{"formula": "Ba2GeSbAs", "sg": "P21/m", "xc": "ML-r2SCAN+rVV10", "compression modulus [GPa]": 30.5}
{"formula": "Tc10Sb2PdRu", "sg": "P21/m", "xc": "ML-r2SCAN", "compression modulus [GPa]": 253}
{"formula": "CrAs", "sg": "Pnma", "xc": "ML-PBEsol", "compression modulus [GPa]": 164}
{"formula": "MgNi9O10", "sg": "P1", "xc": "ML-r2SCAN+U", "compression modulus [GPa]": 207}